CaLaPdPt in Amm2 was studied in ML-r2SCAN, where its predicted band-gap energy (incl. SOC) equals 0.00 eV.
Within ML-r2SCAN, HfBaSe in P4/nmm is found to have a predicted band-gap energy (incl. SOC) of 0.00 eV.
Within ML-r2SCAN+rVV10, CuV2Se6 in C2/m, No. 12 is found to have a predicted band-gap energy (incl. SOC) of 0.01 eV.
Within ML-r2SCANh, ZrTiWO7 in P21/c is found to have a predicted band-gap energy (incl. SOC) of 3.88 eV.